formula & method & ΔG$_{seg}$ (bulk → GB) [eV] \\
\hline
Cl in Ti at 550 K & ML-r²SCAN & -0.4 \\
Rh(C) alloy at 600 K & ML-r²SCAN & -0.8 \\
Cu(S) alloy at 700 K & ML-r²SCAN & -1.0 \\
Ni(Ge) alloy at 800 K & ML-r²SCAN & -0.4 \\
Li in Cu at 900 K & ML-r²SCAN & -0.2 \\
Ni(La) alloy at 600 K & ML-r²SCAN & -2.2 \\
Cu(Tl) alloy at 450 K & ML-r²SCAN & -0.8 \\
P in Ti at 850 K & ML-r²SCAN & -0.7 \\
Ru(C) alloy at 700 K & ML-r²SCAN & -1.1 \\
La in Co at 600 K & ML-r²SCAN & -2.0 \\
Hg in Rh at 400 K & ML-r²SCAN & -0.7 \\
Ir(Se) alloy at 750 K & ML-r²SCAN & -1.4 \\
Ni(P) alloy at 500 K & ML-r²SCAN & -1.1 \\
W(Sn) alloy at 500 K & ML-r²SCAN & -1.6 \\
Ir(Sb) alloy at 600 K & ML-r²SCAN & -1.0 \\
Cl in Al at 400 K & ML-r²SCAN & -1.4 \\
Mo(Tc) alloy at 800 K & ML-r²SCAN & -0.3 \\
Tc solute in hcp Co at 600 K & ML-r²SCAN & -0.2 \\
W(Re) alloy at 400 K & ML-r²SCAN & -0.6 \\
Cd in Au at 800 K & ML-r²SCAN & -0.2 \\
Cu(I) alloy at 750 K & ML-r²SCAN & -1.3 \\
Pt(Li) alloy at 650 K & ML-r²SCAN & 0.0 \\
H in Co at 600 K & ML-r²SCAN & -0.2 \\
N in Ni at 800 K & ML-r²SCAN & -0.8 \\
Cu(Mn) alloy at 500 K & ML-r²SCAN & -0.2 \\
Ti in hcp Co at 450 K & ML-r²SCAN & -0.3 \\
Zr in Ti at 800 K & ML-r²SCAN & -0.2 \\
Fe in Al at 450 K & ML-r²SCAN & -0.4 \\
Au(K) alloy at 800 K & ML-r²SCAN & -0.9 \\
Au(Br) alloy at 750 K & ML-r²SCAN & -0.5 \\
Ru in Au at 600 K & ML-r²SCAN & -0.1 \\
Pd(W) alloy at 550 K & ML-r²SCAN & -0.2 \\